Estimated by a model fitted to DFT

| compound | symmetry | case | functional | remark | result |
|---|---|---|---|---|---|
| monoclinic Ga1 In1 O4 Zn1 | P2/m | B–Mg defect pair (B_Ga–Mg_Ga), ordered alloy structure | ML-predicted HSE06 hybrid DFT | - | binding energy (positive if they attract) (B_Ga(0) + Mg_Ga(-1) → B_Ga–Mg_Ga(-1)) 0.17 eV |
| 2H-WSe2 | P63/mmc | Al on W's site next to Mo on W's site | estimated HSE06 hybrid DFT | - | binding energy (positive if they attract) (Fermi level at the valence band's top) -0.03 eV |
| diamond cubic Si | Fd-3m | Pt–Cu defect pair (Pt_Si–Cu_i) | ML-HSE06 hybrid DFT | - | binding energy (positive if they attract) (between neutral defects) 1.04 eV |
| 4H-SiC | P6_3mc | P–vacancy defect pair (P_Si–V_C) | ML-HSE06 hybrid DFT | - | binding energy (positive if they attract) (P_Si(+1) + v_C(-2) → P_Si–v_C(-1)) 2.44 eV |
| rutile GeO2 | P42/mnm | C on O's site next to Zr on Ge's site | estimated HSE06 hybrid DFT | shallow levels aren't counted | transition level above valence band (0/-1) 2.4 eV |
| orthorhombic NiSi | - | H–vacancy pair moving on the Si sublattice | surrogate r2SCAN meta-GGA | - | migration barrier 1.08 eV |
| zinc-blende ZnSe | F-43m | vacancy–O defect pair (V_Se–O_i) | ML-estimated HSE06 hybrid DFT | - | binding energy (positive if they attract) (between neutral defects) 1.16 eV |
| zinc-blende InP | - | C–vacancy pair moving on the P sublattice, q=+2 | surrogate r2SCAN meta-GGA | - | migration barrier 2.14 eV |
| wurtzite GaN | P63mc | C on Ga's site next to interstitial F | estimated HSE06 hybrid DFT | shallow levels aren't counted | transition level below conduction band (+2/+1) 2.74 eV |
| monoclinic ZrO2 | P21/c | Na on Zr's site next to W on Zr's site | ML-predicted HSE06 hybrid DFT | - | binding energy (positive if they attract) (Na_Zr(-1) + W_Zr(+2) + h⁺ → Na_Zr–W_Zr(+2)) 0.73 eV |
| zinc-blende Si0.5Ge0.5 | - | O–Na defect pair (O_Ge–Na_i), ordered alloy structure | surrogate HSE06 hybrid DFT | - | binding energy (positive if they attract) (O_Ge(0) + Na_i(+1) → O_Ge–Na_i(+1)) 0.87 eV |
| zinc-blende ZnS | F-43m | La–Mn defect pair (La_Zn–Mn_Zn) | ML-predicted HSE06 hybrid DFT | - | binding energy (positive if they attract) (La_Zn(+1) + Mn_Zn(0) → La_Zn–Mn_Zn(+1)) 0.16 eV |
| α-Ge | - | C–Te defect pair (C_Ge–Te_Ge) | ML-estimated HSE06 hybrid DFT | shallow levels aren't counted | transition level above valence band (+1/0) 0.5 eV |
| fluorite-type CaF2 | - | In interstitial migration, q=+1 | ML-estimated r2SCAN meta-GGA | - | migration barrier 1.19 eV |
| B4 ZnO | - | Ba–Y defect pair (Ba_Zn–Y_Zn) | surrogate HSE06 hybrid DFT | - | binding energy (positive if they attract) (between neutral defects) 0.03 eV |
| diamond (C) | - | S–Na defect pair (S_C–Na_i) | ML-HSE06 hybrid DFT | shallow levels aren't counted | transition level above valence band (+1/0) 3.59 eV |
| 2H-MoS2 | P6_3/mmc | F–Co defect pair (F_S–Co_i) | surrogate HSE06 hybrid DFT | shallow levels aren't counted | transition level above valence band (+1/0) 0.63 eV |
| monoclinic HfO2 | - | Mo–Se defect pair (Mo_Hf–Se_O) | surrogate HSE06 hybrid DFT | shallow levels aren't counted | transition level above valence band (-3/-4) 5.67 eV |
| Cu2O | Pn-3m | Te on O's site next to interstitial Co | ML-HSE06 hybrid DFT | shallow levels aren't counted | transition level above valence band (+1/0) 1.49 eV |
| B1 MgO | - | S–vacancy defect pair (S_O–V_O) | surrogate HSE06 hybrid DFT | - | binding energy (positive if they attract) (S_O(0) + v_O(+1) → S_O–v_O(+1)) 0.32 eV |
| zinc-blende GaP | F-43m | Na on Ga's site next to Zn on Ga's site | surrogate HSE06 hybrid DFT | - | binding energy (positive if they attract) (between neutral defects) 0.43 eV |
| tetragonal SnO | - | Fe interstitial migration, q=+2 | surrogate HSE06 hybrid DFT | - | migration barrier 0.63 eV |
| bixbyite In2O3 | - | Cd–Si defect pair (Cd_In–Si_In) | estimated HSE06 hybrid DFT | - | binding energy (positive if they attract) (between neutral defects) 2.49 eV |
| wurtzite AlN | P6_3mc | B–Ni defect pair (B_Al–Ni_Al) | ML-estimated HSE06 hybrid DFT | - | binding energy (positive if they attract) (B_Al(+1) + Ni_Al(0) → B_Al–Ni_Al(+1)) 0.43 eV |